Estimates, from a fitted model

# ML-estimated heat of formation [eV atom⁻¹]; ML-estimated Debye temperature θ_D [K]; ML-estimated bulk modulus [gigapascals]; ML-estimated hardness [GPa]; ML-estimated shear modulus [GPa]
Na2TeH2O5: -1.47 376 42.5 1.5 23.1
Te2TaO6: -1.84 256 36.2 4.3 28.9
Fe3O5: -1.67 593 216 8 82
CaY2O4: -3.74 493 121 7.1 68
CaIBr: -2.10 148 15.0 0.58 8.4
PrOF: -4.16 385 122 5.5 58
Cs7Hg9I25: -0.84 90.7 11.0 0.43 5.6
CaSb3: -0.51 198 37.8 1.7 19.9
SrNb2OF10: -3.44 284 33.5 3.0 19.9
Ba5Au3: -0.60 114 23.9 1.0 8.0
BaCuBi2O5: -1.63 249 57 3.7 32.1
Hf4Cu2O: -0.95 247 165 7.9 68
In(AgSe)2: -0.34 167 52 0.9 16.6
GdAl3: -0.45 358 73 3.0 48.0
MnTeO4: -1.54 431 123 5.8 55
Cu1.862Na0.098S [P43212]: -0.31 270 76 1.4 25.4